ML estimates for real and hypothetical materials (not calculations):

Ca₈Lu₂₈Pa₁₄Sn₃Au₃ in R3̄m
functional: ML-r2SCAN
transverse sound speed: 1.84 km/s

Cs2SnGe4PbO13 in R-3
functional: ML-HSE06
birefringence: 0.042

cubic BeS(110) on monoclinic In₆S₇(001)
functional: ML-r2SCAN+rVV10
interface dipole: 0.29 eV

YCrUO₆ in Pna2₁
functional: ML-r2SCAN+U and HSE06
ionic permittivity: 12.0

BaSrMnGeF₁₂ in R3̄
functional: ML-r2SCAN+U
magnetisation: 0.191 T

In7SbF24 in Pnma
functional: ML-r2SCAN
strongest infrared line: 434 cm-1

nickel(II) molybdate (NiMoO₄) in P2₁/c
functional: ML-r2SCAN
electron mass (along c): 6.0 m_e

Mn₃Zn₉Hg₄S₁₆ in C2
functional: ML-PBEsol
density: 5.15 g/cm³

CuPb10Rh4H4S4Cl2 in P-1
functional: ML-r2SCAN+rVV10
Young's modulus: 44.6 GPa

zinc(II) iodide (ZnI₂) in Ibam
functional: ML-r2SCAN+rVV10
hole mass (along c): 1.48 m_e

Fe₂Co₄ZnIn in P4/mmm
functional: ML-r2SCAN
lead of parallel spins over the best other order: 93 meV per magnetic atom

Cd2SiTe4 in I-4
functional: ML-r2SCAN+rVV10
hole mass (in the ab plane): 0.58 m_e

Ac₂IrSbC in P4/mmm
functional: ML-r2SCAN+rVV10
wavelength (dip in reflectance): 503 nm

Sr₂Co₄AlGe₃ in P4̄m2
functional: ML-r2SCAN
Poisson ratio: 0.235

PdRuS₃ in Pca2₁
functional: ML-r2SCAN+rVV10
cohesive energy: 4.61 eV/atom

NbNi₁₅Bi₄ in P4/mbm
functional: ML-r2SCAN
cohesive energy with spin-orbit coupling: 3.98 eV/atom

BaCaMn₃Cu₃Pd₈ in P2/m
functional: ML-r2SCAN
size of the spin polarisation at Fermi level: 0.4 %

YTl₂O in P4/nmm
functional: ML-r2SCAN
width of hyperbolic range: 0.704 eV

LuRu₃B₂ in P6/mmm
functional: ML-r2SCAN
rms Fermi velocity: 4.18 ×10⁵ m/s

AcI3 in R-3, at 300 K
functional: ML-r2SCAN+rVV10
isochoric heat capacity: 0.96 MJ/(m³ K)

Cs₃Zn₂AgGe₂Te₆O₂ in P1
functional: ML-HSE06+D3
predicted least direct gap: 1.87 eV

orthorhombic CuSbS₂(001) on rhombohedral Sb₂Te₃(0001)
functional: ML-r2SCAN+rVV10
interface dipole: 0.22 eV

CH₁₀AlFN₂O₆P₂ in Cmcm
functional: ML-r2SCAN+rVV10 shifted to the HSE06 gap
predicted onset above band gap: 0.664 eV

Na₃PdF₇ in P4/mbm
functional: ML-r2SCAN shifted to the HSE06 gap
refractive index at 589 nm: 1.60

Ti₆Zr₂Mo in P1̄
functional: ML-r2SCAN
log moment slope with log volume: 5.69

P-4m2 AlInAs2(100) [zincblende (110)] on Pm-3m BaSnO3(100)
functional: ML-r2SCAN+rVV10
interface dipole: 1.09 eV

GaAs/Al₀.₈₁₂₅Ga₀.₁₈₇₅As₀.₈₁₂₅P₀.₁₈₇₅ interface, strained to InP (110)
functional: ML-HSE06+SOC
predicted second layer's gap: 1.61 eV

BaBi₂F₁₀ in Cc
functional: ML-r2SCAN+rVV10
gap slope with pressure: -47 meV/GPa

CaBiRu2Ge2 in Pmma
functional: ML-r2SCAN
volume: 20.0 Å³ per atom

RbAgThO₃ in Cmcm
functional: ML-r2SCAN+SOC
valence spin splitting coefficient α: 0.0000 eV Å

orthorhombic PtF₄(010) on hexagonal BeO(112̄0)
functional: ML-r2SCAN+rVV10
interface dipole: 2.96 eV

NiRuGaAl in F-43m
functional: ML-r2SCAN
states at the Fermi level: 0.408 per eV per atom